To the reader: each result here is what a machine-learned model estimates the named functional would give, not a calculation or measurement. Some random noise has been added.

Within the ML-r2SCAN approximation, the relaxed separation work (lower of the values for leaving the impurity on the film or on the substrate) for La(111) in contact with B-ended aluminium diboride-type ZrB2(0001) across an interface containing 0.57 ML of S (remark: not checked against measurements) takes the value 3.29 J/m².
The predicted relaxed separation work for an interface holding 0.60 ML of C between Ni(111) and Hf-ended orthorhombic perovskite-type SrHfO3(010) (remark: this method failed a lab check: a work of adhesion's change between two substrates), using ML-r2SCAN+rVV10, is about 1.1 J/m².
Turning to the Co(0001)/delafossite-type PtCoO2(01-12) interface after the addition of 1.3e15 H atoms per square centimetre (remark: not checked against measurements), the ML-r2SCAN relaxed adhesion energy (work per area to split the interface, minimized over which surface keeps the impurity) amounts to 1.1 J/m².
We consider NiAl(110) bonded to ThO2(111) (fluorite structure) with B at 6.3 atoms per nm² in between (remark: this method failed a lab check: a work of adhesion's change between two substrates), for which the ML-r2SCAN+rVV10 relaxed work of separation is about 1.6 J/m2.
If you need the work of separation (relaxed, with the impurity staying on whichever surface gives the lower energy) for a layer of Ni(001) on a substrate of zinc blende-type SiC(110) with a sheet density of 1.2e15 O atoms per cm² sandwiched between them (remark: not checked against measurements), ML-r2SCAN gives 2.07 J/m2.
According to ML-r2SCAN+rVV10, the relaxed adhesion energy (work per area to split the interface, minimized over which surface keeps the impurity) for an overlayer of Sn(100) on KCl(001) (rock salt structure) with 7.7 atoms/nm² of Zr at the buried interface (remark: this method failed a lab check: a work of adhesion's change between two substrates) equals about 0.4 J/m2.
The ML-r2SCAN+rVV10 functional places the relaxed work of adhesion for the Zn(0001)/NbB(111) (CrB structure) junction incorporating 3.6 atoms of Si per square nanometre (remark: this method has passed no lab check, and failed one on pairs that react) at 1.7 J/m².
ML-r2SCAN+rVV10 separation energy per unit area (after relaxation, impurity kept on the side that minimizes the energy) for the Rh(111)/Si-ended X1 oxyorthosilicate-type La2SiO5(010) boundary decorated with N impurities at 4.8e14 cm⁻² (remark: this method failed a lab check: a work of adhesion's change between two substrates): 1.13 J/m2.
The value we adopt for the ML-r2SCAN+rVV10 separation energy per unit area (after relaxation, impurity kept on the side that minimizes the energy) of an interface holding 0.43 ML of Cl between TiN(001) and TiSi-ended Ti5Si3(0001) (Mn5Si3 structure) (remark: this method has passed no lab check, and failed one on pairs that react) is 1.2 J/m².
For reference, the ML-r2SCAN+rVV10 impurity-modified work of separation for TiAl(101)/TaB(111) (CrB structure) with C impurities at 1.2e15 cm⁻² between film and substrate (remark: this method has passed no lab check, and failed one on pairs that react) is 4.2 J/m2.
Modelling Cr(110) in contact with SrF2(111) (fluorite structure) across an interface containing C at 1/4 monolayer coverage (remark: this method failed a lab check: a work of adhesion's change between two substrates) with ML-r2SCAN+rVV10, one finds that the relaxed separation work (lower of the values for leaving the impurity on the film or on the substrate) is 0.5 J/m2.
According to ML-r2SCAN+rVV10, the work of separation (relaxed separated slabs minus the joined interface, per unit area, with the impurity on its preferred side) for ZrN(001) (rock salt structure) covered first with H impurities at 8.4e14 cm⁻² and then with Cu(001) (remark: this method has passed no lab check, and failed one on pairs that react) equals about 1.7 J/m2.
System: a film of Ag(111) on CoSi2(111) (fluorite structure) with N at an areal density of 3.5 nm^-2 at the interface (remark: not checked against measurements); functional: ML-r2SCAN; work of separation: 1.0 J/m2.
System: the Ir(111)/Ta2O5(111) (B-type pentoxide structure) junction incorporating 2.0 S atoms per square nanometre (remark: this method failed a lab check: a work of adhesion's change between two substrates); functional: ML-r2SCAN+rVV10; relaxed work of adhesion: 0.5 J/m2.
The relaxed work of adhesion that ML-r2SCAN+rVV10 assigns to a layer of NiAl(110) on a substrate of B-ended ZrB2(0001) (aluminium diboride structure) with an amount of F equivalent to 0.31 ML sandwiched between them (remark: this method has passed no lab check, and failed one on pairs that react) is 2.46 J/m2.
We consider Cu3Au(111) on rutile-type IrO2(101) with 9.2 atoms/nm² of F between them (remark: not checked against measurements), for which the ML-r2SCAN film-substrate work of separation (including relaxation, with the impurity remaining on the surface where it is more stable) is about 1.5 J/m².
For reference, the ML-r2SCAN interfacial work of separation (both surfaces relaxed, impurity retained by the one that binds it more strongly) for B-ended aluminium diboride-type VB2(0001) covered first with 8.6 atoms of O per square nanometre and then with Pb(111) (remark: not checked against measurements) is 0.38 J/m2.
The interfacial work of separation that ML-r2SCAN+rVV10 assigns to an interface holding 8.6e14 H atoms per square centimetre between Sn(100) and MoB2(10-14) (rhombohedral MoB2 structure) (remark: this method has passed no lab check, and failed one on pairs that react) is 0.6 J/m².
